Surrogate-model predictions

1. 3C-gallium(III) phosphide, Oᵢ–F(P) center: estimated HSE (remark: shallow levels aren't counted) (0/2-) level relative to the valence band maximum 2.01 eV